Estimated by a model fitted to DFT

When a complex of a Li substitutional on Ga and an As substitutional on O (Li(Ga)–As(O)) in InGaZnO₄ (IGZO) (P2/m) (compositionally ordered alloy) is calculated with estimated HSE06 hybrid DFT (remark: shallow levels aren't counted), the transition level ε(-/+) measured from the VBM is 2.32 eV.